# Neural-network predictions for materials that may not exist

Pnma MoO3(100) on P63mc CdS(10-10) | ML-r2SCAN+rVV10 (remark: this method failed a lab check) | work of separation 0.2 J/m^2